ML estimates for real and hypothetical materials (not simulated directly).

compound & space group & case & functional & remark & result \\
\hline
Ti & P6_3/mmc & dilute-limit Cu incorporation & ML-DFT-r2SCAN & - & E_sol relative to the pure solute element 0.38 eV \\
KTlUO4 (110) surface & I4mm & - & ML-DFT-r2SCAN & - & E_vac − E_VBM 5.24 eV \\
tetragonal CuBS2(101) with a tetragonal SmSF(001) overlayer & - & - & ML-r²SCAN+rVV10 with HSE06 band edges & 4f levels left out & valence band lineup (film measured from the substrate) -1.39 eV \\
CaTiSeO6 & P312 & - & ML-DFT-r2SCAN & without LO-TO splitting & highest phonon wavenumber at q = 0 (without LO–TO splitting) 716 1/cm \\
MgZnAs2 & Pca21 & Zn and Mg on each other's sites, charge: 0 & ML-r²SCAN+rVV10 & - & defect formation energy E_form of a closely spaced antisite pair 0.38 eV \\
Ba3Al3As5 & R-3c & barium-on-aluminum antisite, Δμ at the growth limit of lowest defect ΔH_f & ML-r²SCAN+rVV10 with HSE06 band edges & further charges may be stable & defect formation enthalpy with the Fermi energy at midgap 1.81 eV \\
InP/a-Nb0.8Pd0.2O2.2 interface & - & - & ML-r²SCAN with hybrid band edges & a learned potential made the glass; this method failed a lab check & conduction band offset (CBO, the insulator minus the semiconductor) 1.18 eV \\
CdCo6As3P & P-62m & - & ML-DFT-r2SCAN & - & estimated band gap 0.00 eV \\
Ta0.37Zr0.32Nb0.23Y0.08O2.26 glass & - & - & ML-r²SCAN+rVV10 & a learned potential made the glass & formation energy E_f -3.24 eV/atom \\
Mn7Zn8GeS16 & P21/c & - & ML-r²SCAN and r²SCAN+rVV10 & - & high-frequency dielectric constant ε_∞ 6.01 \\
Ru & Fm-3m & dilute V solute & ML-DFT-r2SCAN & - & E_sol relative to the pure solute element -0.92 eV \\
Al0.61Sr0.31Si0.08O1.385 glass & - & - & ML-DFT-r2SCAN & a learned potential made the glass & low-frequency dielectric constant 9.3 \\
amorphous Co57B19N24 & - & - & ML-DFT-r2SCAN & a learned potential made the glass & formation energy E_f 0.08 eV/atom \\
Sn0.5In0.31Zn0.19O1.66 glass & - & - & ML-DFT-r2SCAN & a learned potential made the glass & low-frequency dielectric constant 15.2 \\
La(SeO3)F & P2_1/c & - & ML-DFT-r2SCAN & without LO-TO splitting & highest phonon wavenumber at q = 0 (without LO–TO splitting) 804 1/cm \\
Al0.61La0.21Si0.18O1.59 glass & - & - & ML-r²SCAN+rVV10 & a learned potential made the glass & E-modulus 104 GPa \\
Zr0.48As0.1Se0.42 glass & - & - & ML-r²SCAN with HSE06's shift & a learned potential made the glass; this method failed a lab check & estimated optical band gap E_g from the Tauc plot 2.41 eV \\
Zn0.21Ge0.27S0.52 glass & - & - & ML-r²SCAN+rVV10 & a learned potential made the glass & mass per unit volume 3.56 g cm⁻³ \\
BaZn3Cd12Te16 (310) surface & I-43m & - & ML-DFT-r2SCAN & - & surface energy γ 0.37 J/m2 \\
AgGaAl4S8 & F-43m & temperature: 300 & ML-DFT-r2SCAN & - & average LTC at room temperature excluding isotope scattering, from r2SCAN Boltzmann transport calculations 3.8 W/(m·K) \\
Au2RuIn & P4/mmm & - & ML-DFT-r2SCAN & - & estimated band gap 0.00 eV \\
Ti6TlBi7O24 (010) surface & Aea2 & from the bulk band edges & ML-DFT-HSE06 & - & E_vac − E_VBM 7.20 eV \\
K2Cr2O(C2O4)2Cl2·4H2O & Fdd2 & - & ML-DFT-HSE06 & - & estimated band gap 4.27 eV \\
Sc0.38Y0.32Si0.3O1.65 glass & - & - & ML-DFT-r2SCAN & a learned potential made the glass & energy of formation -3.47 eV/atom \\
Y2Mn2In (001) surface & P4/mbm & - & ML-RPBE & - & adsorption energy of atomic nitrogen at the GGA-RPBE level -2.06 eV \\
AlNbO4 & Cmcm & - & ML-DFT-r2SCAN & - & ε_∞ (r2SCAN) 3.61 \\
C14H18CuIN4S2 & C2/c & - & ML-r²SCAN+rVV10 & - & valence-band hole effective mass 12.4 m_e \\
interface between Ir(111) and Co-terminated CoSi(111) (FeSi structure) & - & - & ML-r²SCAN+rVV10 & this method failed a lab check & ideal work of separation (W_sep) 4.12 J/m2 \\
Hg8ZrTi7O24 (12-32) surface & R3 & - & ML-DFT-r2SCAN & - & E_vac − E_VBM 6.65 eV \\
MgPd3Au2 & Cmmm & neutral palladium vacancy, palladium chemical potential at its upper limit & ML-DFT-r2SCAN & - & formation enthalpy 1.08 eV \\
Sc3RuRh2Si3 & Amm2 & - & ML-DFT-r2SCAN & - & Drude plasma energy ħΩ_p 3.93 eV \\
junction between InP0.0625As0.9375 and Ga0.9375In0.0625Sb, (110) orientation, at the in-plane lattice constant of Al0.5625Ga0.4375Sb & - & - & ML-HSE06 + SOC & this method failed a lab check & valence band lineup (first layer measured from the second layer) -0.61 eV \\